Gd3IO7 in Cmcm by ML-DFT (r2SCAN) → predicted band gap with spin-orbit coupling 2.4 eV
Ga20Te12As9P3 in Pmm2 by ML-DFT (r2SCAN) → largest thickness coupling k2 0.3 %
CaLu2Se4 in I41/a by ML-DFT (r2SCAN) → r2SCAN gap without the coupling 2.0 eV
NiCuGa in Cm by ML-DFT (r2SCAN) → interband ε2 (2 eV) 12
Hf16Zr2Zn7Co7Pd in I4mm by ML-DFT (r2SCAN) → absorption of a small sphere in water (400 to 700 nm) 13 μm²/μm³
Na6YZrGe3Cl18F7 in P21/c by ML-DFT (r2SCAN) → widest phonon gap 76 cm-1
Na2NiO2 in Cmc21 by ML-r²SCAN+U shifted to the HSE06 gap → birefringence at 589 nm 0.3
Nb3Ga2Cu4Ag2Se12 in Pmn21 by ML-DFT (r2SCAN) → absorption of a small sphere in water (400 to 700 nm) 8.4 μm²/μm³
LaY7Fe8P24 in I4mm by ML-DFT (r2SCAN) → resistivity times mean free path 53 ×10⁻¹⁶ Ω m²
VPt3O8 in R-3m by ML-r²SCAN+SOC → conduction spin splitting 0 meV
CeNa3Br2F6 in C2/m by ML-r²SCAN+rVV10 → least unscreened plasma energy over polarisations 0.2 eV
AgIn2 in Pnma by ML-DFT (r2SCAN) → highest plasma frequency 7.8 eV